1. Zr2InS4 (Cm): ML-r2SCAN+rVV10 plasma frequency 2.4 eV